| Formula | Method | GB segregation free energy [eV] |
|---|---|---|
| solid solution of yttrium in tungsten at a temperature of 700 K | ML-DFT-r2SCAN | -1.9 |